# Values estimated by a neural network for known or invented materials

Sr2Co4Al3 (space group Cmce, No. 64) by ML-DFT-r2SCAN => ε″ (interband, 0.5 eV) 58
Ca10MgIr3Pd4 (space group C222, No. 21) by ML-DFT-r2SCAN => ε″ (interband, 0.5 eV) 47
TiTa2C3 (space group I4/mmm, No. 139) by ML-DFT-r2SCAN => ε″ (interband, 0.5 eV) 27
Mg6AuAs2Se3 (space group Pmc21, No. 26) by ML-DFT-r2SCAN => ε″ (interband, 0.5 eV) 4.1
Sr2Pt3CdCu4 (space group P-4m2, No. 115) by ML-DFT-r2SCAN => ε″ (interband, 0.5 eV) 48
Cu9Ru2Ge (space group P4/mmm, No. 123) by ML-DFT-r2SCAN => ε″ (interband, 0.5 eV) 83
Mg3Ni3Zn8 (space group Immm) by ML-DFT-r2SCAN => ε″ (interband, 0.5 eV) 112
Ni9SbGe2 (space group P4/mmm, No. 123) by ML-DFT-r2SCAN => ε″ (interband, 0.5 eV) 24
TaNi8As6 (space group P21) by ML-DFT-r2SCAN => ε″ (interband, 0.5 eV) 81
VCrRhAu (space group Pmmm, No. 47) by ML-DFT-r2SCAN => ε″ (interband, 0.5 eV) 45
BaLaPt2Sb2 (space group P-3m1, No. 164) by ML-r2SCAN+rVV10 => ε″ (interband, 0.5 eV) 17
SrPd2GaGe (space group P4/nmm, No. 129) by ML-DFT-r2SCAN => ε″ (interband, 0.5 eV) 83
Nb2InN (space group P63/mmc) by ML-DFT-r2SCAN => ε″ (interband, 0.5 eV) 43
Ca2LiAs (space group P4/mmm, No. 123) by ML-r2SCAN+rVV10 => ε″ (interband, 0.5 eV) 3.9
Hf2Fe3Al (space group P63/mmc, No. 194) by ML-DFT-r2SCAN => ε″ (interband, 0.5 eV) 58
Sc3Ni7Ga2 (space group R-3m, No. 166) by ML-DFT-r2SCAN => ε″ (interband, 0.5 eV) 95
SrCoIrIn2 (space group P4/nmm, No. 129) by ML-DFT-r2SCAN => ε″ (interband, 0.5 eV) 61
Sn4AuSb5 (space group I4/mmm) by ML-r2SCAN+rVV10 => ε″ (interband, 0.5 eV) 133
Sc2HfAl8 (space group C2/m) by ML-DFT-r2SCAN => ε″ (interband, 0.5 eV) 68
LaPd2Zn2 (space group I4/mmm, No. 139) by ML-DFT-r2SCAN => ε″ (interband, 0.5 eV) 74
Pd6GaAl (space group Cmmm) by ML-DFT-r2SCAN => ε″ (interband, 0.5 eV) 59
Zr2Ag2SnSiAs2 (space group P-4m2, No. 115) by ML-DFT-r2SCAN => ε″ (interband, 0.5 eV) 32
TiRuSi (space group Pnma) by ML-DFT-r2SCAN => ε″ (interband, 0.5 eV) 40
TaTe7Rh2S4 (space group P21/m) by ML-r2SCAN+rVV10 => ε″ (interband, 0.5 eV) 15
CuPt4Zn5 (space group P4/mmm, No. 123) by ML-DFT-r2SCAN => ε″ (interband, 0.5 eV) 42
Cu4Zn (space group Immm, No. 71) by ML-DFT-r2SCAN => ε″ (interband, 0.5 eV) 34
CaAg2ZnSc (space group Imm2) by ML-DFT-r2SCAN => ε″ (interband, 0.5 eV) 76
BaYSc (space group I4/mmm) by ML-DFT-r2SCAN => ε″ (interband, 0.5 eV) 49
YLu2ScGe2C (space group I-4m2, No. 119) by ML-DFT-r2SCAN => ε″ (interband, 0.5 eV) 16
HfTh4Zn2Sn (space group P4/mmm, No. 123) by ML-DFT-r2SCAN => ε″ (interband, 0.5 eV) 84
Th2CoTiN (space group P4/mmm, No. 123) by ML-DFT-r2SCAN => ε″ (interband, 0.5 eV) 58
Y2AuN (space group Cmcm) by ML-DFT-r2SCAN => ε″ (interband, 0.5 eV) 34